Machine-learning estimates, not calculations

{"formula": "germanium", "case": "complex of P occupying one Ge site and the N-on-Ge substitution at nearest-neighbour separation", "xc": "ML-predicted HSE06", "neutral complex dissociation energy [eV]": 1.47}
{"formula": "wurtzite GaN", "case": "complex of a Sb atom occupying a Ga site and a H interstitial", "xc": "surrogate HSE06", "binding energy (positive if they attract) (Sb_Ga(+2) + H_i(+1) → Sb_Ga–H_i(+3)) [eV]": -0.93}
{"formula": "baddeleyite-type HfO2", "case": "complex of the F_O substitutional defect and a single Si atom replacing O at nearest-neighbour separation", "xc": "estimated HSE06", "binding energy (positive if they attract) (F_O(-1) + Si_O(-2) → F_O–Si_O(-3)) [eV]": 0.73}
{"formula": "α-Al2O3", "case": "Re on Al's site next to Y on Al's site", "xc": "ML-HSE06", "binding energy of the complex formed via Re_Al(0) + Y_Al(0) → Re_Al–Y_Al(0) [eV]": 0.28}